Formula	Symmetry	Method	Hole polaron binding [meV]
IrOCl	P3m1, no. 156	ML-r²SCAN+rVV10 and r²SCAN	38
Rb2Ba3Li2Sb2S10	C2/m, no. 12	ML-r²SCAN+rVV10 and r²SCAN	112
Ca9CrTe3Br2O20	Cc, no. 9	ML-r²SCAN+rVV10 and r²SCAN	328
ScCrFeO6	Aea2, no. 41	ML-r2SCAN	197
NdC2O4Cl	P4/mmm, no. 123	ML-r2SCAN	260
Y2TiS5	Pnma	ML-r2SCAN	37
Li2MgSnS4	I-42m, no. 121	ML-r2SCAN	89
Ra2ScSbSe5	P-1, no. 2	ML-r²SCAN+rVV10 and r²SCAN	50
Li3Nd3Mo2O12	Ia-3d	ML-r2SCAN	350
GaTiSbO6	P42nm, no. 102	ML-r2SCAN	227
PuGeF7	P21, no. 4	ML-r2SCAN	437
IrOF	P3m1, no. 156	ML-r²SCAN+rVV10 and r²SCAN	67